Task: estimate the ML-r2SCAN+rVV10 result for GdCl4 (C2/m).
Answer: G-modulus 6.8 GPa

Q: What does ML-r²SCAN give for monoclinic Cu39W8Ba20 (C2)?
A: The G-modulus is 16.4 GPa.

Q: What does ML-PBEsol give for tetragonal Nb2GaO3 (P4/mmm)?
A: The G-modulus is 106 GPa.

Task: estimate the ML-r²SCAN result for rhombohedral LiAl4O8H3 (R3m).
Answer: G-modulus 86 GPa

Q: What does ML-r2SCAN+rVV10 give for triclinic C8H11N3O3S (P-1)?
A: The G-modulus is 6.3 GPa.

Q: What does ML-r2SCAN+rVV10 give for Sr3Mg2As4 (C2/m)?
A: The G-modulus is 31.6 GPa.

Task: estimate the ML-r²SCAN result for Fe3Cu3Si7Ge2S24 (P21).
Answer: G-modulus 19.0 GPa

Q: What does ML-r2SCAN+rVV10 give for orthorhombic ZrAg3Te2S2 (Cmm2)?
A: The G-modulus is 8.5 GPa.